Estimates from a network trained on simulations for possibly hypothetical materials (not first-principles results).

[ML-DFT-r2SCAN] Ge4ZrTi3O12 (space group I4mm): conduction-band Fröhlich electron–phonon coupling constant = 4